According to ML-r²SCAN+rVV10 with HSE06 band edges, Mo(110) on CaF2(111) (fluorite structure) has a Schottky barrier height for electrons of 3.23 eV.
At the ML-r²SCAN with HSE06 band edges level, an YIn₃ contact to Si(111) (remark: this method failed a lab check) shows a Schottky barrier height for electrons of 0.32 eV.
At the ML-r²SCAN+rVV10 with HSE06 band edges level, Sc₂O₂S(0001) grown on ScAl₃N₄(010) [wurtzite (11-20)] shows a valence band discontinuity ΔEv (positive if higher in the film) of 0.36 eV.
According to ML-DFT-PBEsol, ordered Hf₀.₂₅Ti₀.₇₅MgBeN (Pn3̄m, no. 224) has an electron-phonon resistivity at 300 K of 31.5 micro-ohm cm.
At the ML-r²SCAN with HSE06 band edges level, Pm on Ga's site in AgZn3GaS5 (P1) (in the growth that favours it most) (remark: further charges may be stable) shows a formation energy ΔEf with the Fermi level at the center of the bandgap of 1.53 eV.
According to ML-r²SCAN with hybrid band edges, amorphous Lu₂O₃/SiGe (remark: a learned potential made the glass; this method failed a lab check) has an electron tunneling barrier of 2.07 eV.
At the ML-r²SCAN+rVV10 with HSE06 band edges level, a film of W(110) on LaOCl(001) shows a Schottky barrier height for electrons of 1.59 eV.
According to ML-DFT-r2SCAN, Zn2BPN4 (Pc) (remark: without LO-TO splitting) has an ω_max(Γ) of 1050 cm^-1.
According to ML-r²SCAN+rVV10, a LaNbO₄(010)/cubic C(111) junction (remark: this method failed a lab check) has a work of separation per unit area of 2.81 J/m2.
According to ML-DFT-r2SCAN, La₂IrCuGe₄ (Amm2, no. 38) has an electron-phonon resistivity at 300 K of 37.0 micro-ohm cm.
According to ML-r²SCAN+rVV10, Se-As-Te glass (20 at.% As and 18 at.% Te, balance Se) (remark: a learned potential made the glass) has a mass density (ρ) of 4.66 g/cc.
According to ML-r²SCAN on a learned potential's paths, Al migration by the vacancy mechanism in TlAl(SO4)2 (P-3m1) (charge: 2, path: the easiest) has an Em of 2.31 eV.
According to ML-r²SCAN+rVV10 with HSE06 band edges, LaOF(100) with a Ti₃SiC₂(0001) overlayer (remark: this method failed a lab check) has a Schottky barrier height for electrons of 1.70 eV.
According to ML-r²SCAN+rVV10, a neutral Ni monovacancy (V_Ni) in Zr₂NiAl₃ (R3̄m, no. 166) (nickel chemical potential at its upper limit) has a defect formation energy of 2.46 eV.
According to ML-r²SCAN+rVV10, the HfOBr bilayer (remark: this method failed a lab check) has a separation energy per unit area of 0.253 J/m2.
According to ML-r²SCAN+rVV10, S-As-Sb glass (33 at.% As and 21 at.% Sb, balance S) (remark: a learned potential made the glass) has a modulus of elasticity of 19.0 GPa.